Surrogate-model predictions

* zinc-blende indium monophosphide, pair made of a Ga-for-P substitution and a Cl-for-P substitution: estimated HSE binding energy (positive if they attract) (Fermi level at mid-gap) 0.73 eV